Li2 O3 Se1 [P2_1/c], Li vacancy (V(Li)) diffusion, ion charge: 1, path: the easiest by ML-r²SCAN on a learned potential's paths -> activation barrier for hopping 0.5 eV